These calculated values have been blurred a little, so none is exact

At the approximate HSE06 level, the magnesium-indium pair (Mg_Hf–In_Hf) in baddeleyite-type hafnium oxide shows a binding energy of the complex for (In_Hf-Mg_Hf)^-1 formed from In_Hf^-1 + Mg_Hf^0 (energy released on pairing) of 0.24 eV.

At the approximate HSE06 level, the titanium-beryllium pair (Ti_Si–Be_Si) in 4H-silicon carbide shows a (0/-1) level's depth below the conduction band minimum of 2.21 eV.